Surrogate-model predictions

With ML-estimated DFT (r2SCAN), we obtain for interstitial vanadium diffusion in zinc blende GaP (singly positive) a migration barrier of 1.06 eV.
With ML-predicted DFT (r2SCAN), we obtain for interstitial Hf diffusion in bulk 2H-WS₂ (net charge 0) a migration barrier of 1.55 eV.
With ML-predicted DFT (r2SCAN), we obtain for interstitial Ge diffusion in wurtzite GaN (net charge 0) a migration barrier of 1.12 eV.
Calculations on a complex of O-site F and Al-site Lu in theta-Al₂O₃ with ML-predicted hybrid DFT (HSE06) (remark: shallow levels aren't counted) yield an E(+/-) - E_VBM of 5.65 eV.
Calculations on a complex of Ga-site W and H at an interstitial site in beta-Ga₂O₃ with ML-estimated hybrid DFT (HSE06) (remark: shallow levels aren't counted) yield an E(3+/2+) - E_VBM of 2.03 eV.
With ML-hybrid DFT (HSE06), we obtain for a complex of Hf-site Sn and N at an interstitial site in monoclinic HfO₂ (remark: shallow levels aren't counted) an E(3-/5-) - E_VBM of 5.12 eV.
Calculations on La on Zr's site next to a vacancy of Zr in monoclinic ZrO2 (P21/c) with ML-predicted hybrid DFT (HSE06) (remark: shallow levels aren't counted) yield an E(3-/5-) - E_VBM of 2.4 eV.
Calculations on K on Si's site next to Zn on Si's site in alpha-quartz SiO2 (P3221) with estimated hybrid DFT (HSE06) yield an Eb (Fermi energy at the valence band edge, > 0 is attractive) of 2.5 eV.